These calculated values have been blurred a little, so none is exact

Compound & Space group & System & Method & Remark & Transition level above valence band (+2/0) [eV] \\
\hline
monoclinic HfO2 & P21/c & nearest-neighbour configuration of a vacancy left by a missing O atom and Ca occupying one Hf site & approximate HSE06 & the host may rearrange around Ca_Hf–v_O(+2); a lower state of Ca_Hf–v_O(+2) may be missing & 1.21 \\